A fitted model's guesses for known or invented materials (not simulated directly):

compound & theory & remark & work of interfacial separation per unit area [J m-2] \\
\hline
fluorite-structured BaF2 (110) with a Cu (001) overlayer & ML-r²SCAN+rVV10 & this method failed a lab check & 0.4 \\
cubic perovskite-structured KMgF3 (110) with a Sr (111) overlayer & ML-r²SCAN+rVV10 & this method failed a lab check & 0.6 \\
Au(111) on Hf-ended SrHfO3(010) (orthorhombic perovskite structure) & ML-r²SCAN+rVV10 & this method failed a lab check & 1.0 \\
rock salt-structured VN (110) with a TiN (001) overlayer & ML-r²SCAN+rVV10 & this method failed a lab check & 2.5 \\
TiAl-terminated antiperovskite-structured Ti3AlN (001) with a CuAu (101) overlayer & ML-r²SCAN+rVV10 & this method failed a lab check & 3.2 \\
TaN-terminated TaN (11−21) (ε-TaN type) with a Pd (111) overlayer & ML-r²SCAN+rVV10 & this method failed a lab check & 3.6 \\
N-terminated ε-Fe2N-structured Ta2N (−12−11) with a Bi (0001) overlayer & ML-r²SCAN+rVV10 & this method failed a lab check & 1.3 \\
wolframite-structured InTaO4 (010) with a CuZn (110) overlayer & ML-r²SCAN+rVV10 & this method failed a lab check & 1.2 \\